At the ML-r2SCAN with HSE06 band edges level, LaPd3 on an AlGaN2(0001) substrate (remark: this method failed a lab check) shows a p-SBH of 2.7 eV.
According to ML-r2SCAN + SOC, monoclinic XeAsO3F (space group P21/c) has a valence-band spin-splitting coefficient α of 0.000 eV Å.